Calculated results with some random noise added

At the approximate DFT-HSE06 level, Ti_Al–Be_Al in wurtzite aluminium nitride shows a complex binding energy (neutral pair from neutral constituents, > 0 is attractive) of 3.76 eV.